Approximate values: calculated results with some random noise added.

For a Σ5(210) rhodium grain boundary with boron occupying interstitial position 1, the energy of segregation per defect expected from approximate LDA (VASP, on a learned potential's structure) is about -1.72 eV.
Modelling the Cu Σ27(115) GB with O segregated to the large-volume substitutional site in the 3× supercell with approximate r2SCAN (Ansatz, on a learned potential's structure, cutoff ev: 600, mesh ang: 50), one finds that the energy of segregation per defect is -0.3 eV.
In the case of a Σ17(410) grain boundary in Mo with O at interstitial site 1, the energy of segregation per defect from approximate r2SCAN meta-GGA is -3.09 eV.
If approximate LDA (VASP, on a learned potential's structure) is used for a Σ11(113) Rh grain boundary with N segregated to interstitial site 1, the resulting energy of segregation per defect is -0.09 eV.
The table lists the approximate r2SCAN (VASP, on a learned potential's structure, cutoff ev: 450, grain ang: 15, mesh ang: 32, relaxed ang: 10) energy of segregation per defect for a Σ3 (112) twin boundary in copper with sulfur replacing the host atom at the spacious site as about -0.5 eV.
